ML-DFT (r2SCAN) gives BiTi2TaO8 [C2/m] (temperature: 300) a mean lattice thermal conductivity with one isotope of each element at 300 K by the Boltzmann equation in r2SCAN of 2.4 W/(m K). ML-r2SCAN+rVV10 predicts that the (011) surface of TaAsS [Immm] has a work function of 5.2 eV.